YIrLa₂ (#139) by ML-r2SCAN+rVV10 => plasma energy 3.31 eV
HgCdTe2 (P3m1), Rb on Cd's site, in the growth that favours it most by ML-r2SCAN+rVV10 with HSE06 band edges (remark: further charges may be stable) => ΔH_f (E_F = E_VBM + E_g/2) 1.63 eV